Estimated by a model fitted to DFT

With ML-estimated r2SCAN+rVV10, we obtain for a CuPd(110) coating on RhSi(001) (remark: this method has passed no lab check, and failed one on pairs that react) a separation work of 3.2 J/m².
With ML-estimated r2SCAN+rVV10, we obtain for cubic HfW2(100) grown on tetragonal BiOCl(001) (remark: this method failed a lab check: work of separation) an ideal work of separation (W_sep) of 1.1 J/m².
Calculations on rhombohedral BaSiF6(10-10) grown on cubic Cs2PtCl6(100) with ML-estimated r2SCAN+rVV10 yield an ideal work of separation (W_sep) of 0.4 J/m².
Calculations on cubic Laves phase ZrW2(100) grown on cubic ZnSe(100) with ML-estimated r2SCAN+rVV10 (remark: this method failed a lab check: work of separation) yield an ideal work of separation (W_sep) of 3.4 J/m².
With ML-estimated r2SCAN+rVV10, we obtain for cubic LaRu2(111) grown on trigonal IrGe4(0001) an ideal work of separation (W_sep) of 3.1 J/m².
Calculations on rhombohedral HgIn(10-14) grown on trigonal ThCu2P2(10-11) with ML-estimated r2SCAN+rVV10 (remark: this method failed a lab check: work of separation) yield an ideal work of separation (W_sep) of 0.9 J/m².
Calculations on hexagonal WN(0001) grown on orthorhombic LaRh(010) with ML-estimated r2SCAN+rVV10 yield an ideal work of separation (W_sep) of 3.9 J/m².
Calculations on cubic ZrRu(110) grown on cubic CoSi2(110) with ML-estimated r2SCAN+rVV10 yield an ideal work of separation (W_sep) of 4.1 J/m².